Estimated by a model fitted to DFT

crystal & theory & remark & work of separation [J/m²] \\
\hline
film of YB$_2$(10$\bar{1}$1) on LiF(100) & ML-predicted r2SCAN+rVV10 & this method failed a lab check: work of separation & 0.65 \\
film of WC(11$\bar{2}$0) on TiH$_2$(112) & ML-predicted r2SCAN+rVV10 & - & 3.3 \\
film of AlGaAs$_2$(100) [zincblende (110)] on LiC(101) & ML-predicted r2SCAN+rVV10 & - & 0.68 \\
film of Ni(001) on β-gallia-type Ga$_2$O$_3$(100) & ML-predicted r2SCAN+rVV10 & this method failed a lab check: a work of adhesion's change between two substrates & 1.24 \\
Pnnm CuSe2(101) on Fm-3m ThP(100) & ML-predicted r2SCAN+rVV10 & - & 1.79 \\
film of HfTe$_2$(0001) on V$_3$Si(111) & ML-predicted r2SCAN+rVV10 & - & 1.97 \\
film of Ir(111) on BaNiF$_6$(11$\bar{2}$0) & ML-predicted r2SCAN+rVV10 & this method failed a lab check: work of separation & 1.38 \\
film of ZrTe$_2$(0001) on SrMg$_2$Sb$_2$(0001) & ML-predicted r2SCAN+rVV10 & this method failed a lab check: work of separation & 0.44 \\
film of Pd(111) on MnTe(0001) & ML-predicted r2SCAN+rVV10 & this method failed a lab check: work of separation & 2.03 \\
Fm-3m Ag(100) on I-42d CdSnAs2(100) & ML-predicted r2SCAN+rVV10 & this method failed a lab check: work of separation & 1.07 \\
film of Ca(001) on B$_2$O$_3$(01$\bar{1}$1) & ML-predicted r2SCAN+rVV10 & this method failed a lab check: a work of adhesion's change between two substrates & 0.79 \\
film of LaZn(111) on Nb(110) & ML-predicted r2SCAN+rVV10 & - & 2.65 \\
Pm-3m TbHg(110) on Pm-3m Sr3BiN(110) & ML-predicted r2SCAN+rVV10 & this method failed a lab check: work of separation & 1.3 \\
film of W$_5$Si$_3$(100) on MgTi$_2$O$_5$(001) & ML-predicted r2SCAN+rVV10 & this method failed a lab check: work of separation & 1.47 \\
film of RbYS$_2$(0001) on BaTiF$_6$(11$\bar{2}$0) & ML-predicted r2SCAN+rVV10 & - & 0.26 \\
I4mm BaSrTi2O6(110) [perovskite (100)] on I41/a SrWO4(001) & ML-predicted r2SCAN+rVV10 & - & 1.21 \\
film of SrGa$_4$(101) on PaAs(100) & ML-predicted r2SCAN+rVV10 & - & 1.43 \\
film of VNi$_3$(101) on TiH$_2$(101) & ML-predicted r2SCAN+rVV10 & - & 3.43 \\
film of Sr(001) on LiGaO$_2$(010) & ML-predicted r2SCAN+rVV10 & this method failed a lab check: a work of adhesion's change between two substrates & 1.59 \\
film of Cd(0001) on BaTi$_2$O$_5$(001) & ML-predicted r2SCAN+rVV10 & this method failed a lab check: work of separation & 0.43 \\
P4/mbm Mo3B2(100) on Pm-3m VIr3(100) & ML-predicted r2SCAN+rVV10 & - & 6.06 \\
RuAl(110) on RhSi(001) (FeSi structure) & ML-predicted r2SCAN+rVV10 & this method has passed no lab check, and failed one on pairs that react & 3.62 \\
P6/mmm NbB2(0001) on Pm-3n V3Si(110) & ML-predicted r2SCAN+rVV10 & - & 5.89 \\
film of Ti$_2$Se(100) on ZrNi$_3$(10$\bar{1}$1) & ML-predicted r2SCAN+rVV10 & - & 4.31 \\